TaNi2 on InGaP2(001) by ML-r²SCAN -> interface energy 0.48 J/m²
Si(111)–TaNi3 interface, with interfacial P by ML-r²SCAN -> interface energy 0.12 J/m²